{"compound": "Re(0001) on a Si(111) substrate", "method": "ML-r2SCAN+rVV10", "closest atomic contact across the interface [Å]": 2.44}
{"compound": "Co2MnSi(111) on a La2Sn2O7(100) substrate", "method": "ML-r2SCAN+rVV10", "closest atomic contact across the interface [Å]": 1.79}
{"compound": "Fm-3m PtIn2(110) on R-3m PtCoO2(0001), fit 4", "method": "ML-r2SCAN+rVV10", "closest atomic contact across the interface [Å]": 2.65}
{"compound": "P-4m2 InGaP2(100) [zincblende (110)] on P42/mnm Bi2MgO6(110)", "method": "ML-r2SCAN+rVV10", "closest atomic contact across the interface [Å]": 1.73}
{"compound": "MgBr2(0001) on a NbRuSb(110) substrate, lattice match 3", "method": "ML-r2SCAN+rVV10", "closest atomic contact across the interface [Å]": 2.94}
{"compound": "MgCl2(0001) on a Gd2Ti2O7(100) substrate", "method": "ML-r2SCAN+rVV10", "closest atomic contact across the interface [Å]": 2.92}
{"compound": "ZrGe2(010) on a BaSnO3(100) substrate", "method": "ML-r2SCAN+rVV10", "closest atomic contact across the interface [Å]": 2.10}
{"compound": "MnAl(101) on a tetragonal GeO2(100) substrate", "method": "ML-r2SCAN+rVV10", "closest atomic contact across the interface [Å]": 1.77}
{"compound": "Fm-3m RbI(110) on Fm-3m Cu(111)", "method": "ML-r2SCAN+rVV10", "closest atomic contact across the interface [Å]": 2.74}
{"compound": "CdF2(110) on a CdP2(110) substrate, lattice match 2", "method": "ML-r2SCAN+rVV10", "closest atomic contact across the interface [Å]": 2.19}
{"compound": "WN(10-10) on a Nb3Au(111) substrate", "method": "ML-r2SCAN+rVV10", "closest atomic contact across the interface [Å]": 2.09}
{"compound": "HoAs(100) on a Cu3Al(100) substrate", "method": "ML-r2SCAN+rVV10", "closest atomic contact across the interface [Å]": 2.44}
{"compound": "Hf3AlN(021) on a SiO2(001) [I-42d] substrate, lattice match 2", "method": "ML-r2SCAN+rVV10", "closest atomic contact across the interface [Å]": 1.97}
{"compound": "Fm-3m LaS(100) on Fd-3m La2Hf2O7(110)", "method": "ML-r2SCAN+rVV10", "closest atomic contact across the interface [Å]": 2.33}
{"compound": "LaSb(100) on an InSe(0001) [P6_3/mmc] substrate", "method": "ML-r2SCAN+rVV10", "closest atomic contact across the interface [Å]": 3.41}
{"compound": "RbBr(100) on a SrSe(100) substrate", "method": "ML-r2SCAN+rVV10", "closest atomic contact across the interface [Å]": 3.27}